Throughout this document, values are a machine-learned model's estimates of what the named functional would produce, not calculations or measurements. Some random noise has been added.

Modelling a single Al interstitial with Zn at an interstitial site as its nearest neighbour in SiGe with ML-estimated HSE06, one finds that the complex binding energy (sum of the two neutral formation energies minus that of the neutral pair) is about 1.0 eV.
Within ML-estimated r2SCAN, the segregation energy (dopant energy at the best interface site minus that inside the semiconductor) for an extra W atom between lattice sites at the junction of Bi (arsenic type) and Si(001) (remark: an idealized interface) comes to -0.3 eV.
For the Pd_Ge substitutional defect adjacent to Ag at a site normally held by Ge in germanium, the ML-estimated HSE06 neutral-pair binding energy is 0.3 eV.
Based on ML-estimated HSE06, the defect binding energy (pair and separate parts all uncharged, positive means bound) for a pair of adjacent defects in monolayer WS2 comprising Na occupying one W site and one Te atom in place of a host S atom is estimated at 0.14 eV.
With ML-estimated r2SCAN+rVV10, the work of separation for ZrO2-ended cubic perovskite-type BaZrO3(001) covered first with B at 0.92 monolayer coverage and then with Cu(001) (remark: this method failed a lab check: a work of adhesion's change between two substrates) is 1.4 J/m².
In ML-estimated r2SCAN, the interface segregation energy (lowest-energy interface site minus semiconductor bulk site) associated with Cr at an interstitial site at the interface that Si(001) forms with Pt3Sn (remark: an idealized interface) is -1.5 eV.
Note that the ML-estimated HSE06 pairwise binding energy for a single Zr atom replacing Zn paired with an interstitial Cu atom at nearest-neighbour distance in ZnSe (remark: all defects neutral) is 1.5 eV.
Q: What is the ML-estimated r2SCAN relaxed work of separation (impurity left on the energetically preferred surface) for a film of Nb(110) on LiYF4(101) (scheelite structure) with 1.08 ML of H at the interface (remark: not checked against measurements)? A: about 0.3 J/m2.
For the Ru(0001)/Al2SiO5(001) (andalusite structure) junction incorporating 7.4e14 Cl atoms per square centimetre (remark: this method failed a lab check: a work of adhesion's change between two substrates), we find the ML-estimated r2SCAN+rVV10 relaxed interfacial work of separation to be about 0.64 J/m2.
The ML-estimated r2SCAN value of the segregation energy (final minus initial energy as the dopant leaves the semiconductor interior for the best interface site) for interstitial Mo at the boundary between Si(111) and a film of Cu (remark: an idealized interface) is -1.0 eV.
Based on ML-estimated HSE06, the neutral-pair binding energy for interstitial Pt with an interstitial W atom as its nearest neighbour in In0.5Ga0.5As, with In and Ga in alternate (001) planes (the real alloy is mostly random) is estimated at 1.34 eV.
The ML-estimated r2SCAN functional places the interface segregation energy (lowest-energy interface site minus semiconductor bulk site) for one Zn atom in place of a host Si atom placed at the TaC-on-Si(001) interface (remark: an idealized interface) at about -1.8 eV.
